Surrogate-model predictions

Calculations on Pnma SrCaSi(001) on R3m KBrO3(11-20) with ML-r2SCAN+rVV10 yield a work of separation per unit area of 1.3 J/m^2.
With ML-r2SCAN+rVV10, we obtain for Au(111) on OsO2(101) (rutile structure) (remark: this method has passed no lab check, and failed one on pairs that react) an interface separation energy of 1.4 J/m^2.
With ML-r2SCAN+rVV10, we obtain for Pt(100) grown on ScAl₃(111) a work of separation per unit area of 5.2 J/m^2.
Calculations on NaF(110) with a Ru(0001) overlayer with ML-r2SCAN+rVV10 (remark: this method failed a lab check: a work of adhesion's change between two substrates) yield an interface separation energy of 0.6 J/m^2.
With ML-r2SCAN+rVV10, we obtain for RuB₂(110) grown on K₃Bi(101̄0) (remark: this method failed a lab check: work of separation) a work of separation per unit area of 0.8 J/m^2.
With ML-r2SCAN+rVV10, we obtain for Pm-3n Cr3Si(111) on P63/mmc MoTe2(0001) (remark: this method failed a lab check: work of separation) a work of separation per unit area of 1.7 J/m^2.
Calculations on Re(0001) grown on BaCu₂Se₂(001) with ML-r2SCAN+rVV10 (remark: this method failed a lab check: work of separation) yield a work of separation per unit area of 2.6 J/m^2.
With ML-r2SCAN+rVV10, we obtain for TiAl(101) grown on Sr₂Ge(001) (remark: this method failed a lab check: work of separation) a work of separation per unit area of 1.5 J/m^2.
Calculations on BiNbO₄(010) grown on BiGaO₃(001) with ML-r2SCAN+rVV10 yield a work of separation per unit area of 0.7 J/m^2.
Calculations on Mo₂N(100) grown on Pb₂ZrTiO₆(110) [perovskite (100)] with ML-r2SCAN+rVV10 (remark: this method failed a lab check: work of separation) yield a work of separation per unit area of 2.7 J/m^2.
With ML-r2SCAN+rVV10, we obtain for bcc W(110) grown on NdCd(100) a work of separation per unit area of 3.3 J/m^2.
With ML-r2SCAN+rVV10, we obtain for YPd₃(110) grown on Ir(111) a work of separation per unit area of 3.7 J/m^2.